Estimates for ideal, clean interfaces

Task: estimate the surrogate r2SCAN+rVV10 result for Pnma MoO3 (100) on top of R-3m KTbS2 (10-14).
Answer: work of separation W_sep 0.44 J m⁻²

Q: What does surrogate r2SCAN+rVV10 give for P-6m2 MoP(10-11) on Fm-3m K2SiF6(111) (remark: this method failed a lab check: work of separation)?
A: The work of separation W_sep is 0.34 J m⁻².

Q: What does surrogate r2SCAN+rVV10 give for Fm-3m Pd (110) on top of P63/mmc Ti2AlN (0001)?
A: The work of separation W_sep is 5.34 J m⁻².

Q: What does surrogate r2SCAN+rVV10 give for Pnma Ca3SiO(100) on F-43m BP(110)?
A: The work of separation W_sep is 1.35 J m⁻².

Task: estimate the surrogate r2SCAN+rVV10 result for I41/a CaZnF4 (001) on top of Pca21 ZrO2 (100).
Answer: work of separation W_sep 2.15 J m⁻²

Q: What does surrogate r2SCAN+rVV10 give for Fm-3m Fe3Al(111) on P6/mmm HfB2(0001)?
A: The work of separation W_sep is 4.44 J m⁻².

Q: What does surrogate r2SCAN+rVV10 give for Pm-3n Nb3Au (100) on top of Pm-3m TiTc (111)?
A: The work of separation W_sep is 5.21 J m⁻².

Q: What does surrogate r2SCAN+rVV10 give for Fd-3m ZrW2 (100) on top of P21212 Pd7Se4 (010)?
A: The work of separation W_sep is 4.56 J m⁻².